Estimates, from a fitted model

# ML-estimated energy gap [eV]; ML-estimated formation enthalpy [eV per atom]; ML-estimated Debye temperature [kelvin]
CeKSTe: 2.20 -1.9 204
Zn5.2LaSn0.8O8: 3.06 -2.1 403
MnNi2O4: 1.85 -1.6 499
K0.46Ca0.998Ce0.001PO4.541: 6.40 -2.8 483
Cu2NbO4Rb: 2.63 -1.8 265
Al2Cd5Se8: 2.28 -0.8 196
MgSe4Sm2: 2.28 -1.9 217
K2Cd0.98Zn0.02GeS4: 3.25 -1.0 227
Ag6Cl8SSi: 2.93 -0.77 145
Co3O9Sn2Zr: 2.53 -2.0 492
Li2W0.3S0.7O4 (I41/amd): 4.84 -2.1 431
Li2O7Te2: 3.85 -1.5 508
O2ScTl: 2.55 -2.6 313
Tl1.95Li0.05GeTe3: 0.45 -0.26 116
La0.5Bi0.5I3: 2.04 -1.0 113
BrCl5Rb2Sn: 3.88 -1.7 149
MoS1.9O0.1: 1.90 -1.0 315
KV0.03TiAs0.97O5: 3.12 -2.4 448
O8Sb2SiSr3: 3.54 -2.7 323
CaCl1.8F0.2 (Pnnm): 7.62 -2.9 284
Fe2La4O23Sr2Zr6: 2.71 -3.4 479
K0.04Na1.96ZnGe2Se6: 2.36 -0.71 186
monoclinic Al0.02Ga1.98O3 (No. 12): 4.86 -2.3 563
Br4Li3MoO13Rb3: 3.49 -1.2 223
GdKSe4Si: 2.81 -1.4 185
Bi4Ge0.86Ti2.14O12: 3.43 -2.1 328
Ca0.1Sr0.9MnO3: 2.28 -2.6 518
CaO0.99N0.01: 6.63 -3.3 647
AgGa0.72In0.28Te2: 1.18 -0.31 173
CaO6Pd3Sr2: 1.28 -1.9 360
Ga1.13In0.87Se3: 2.18 -0.74 211
CdNaS3Yb: 2.65 -1.5 238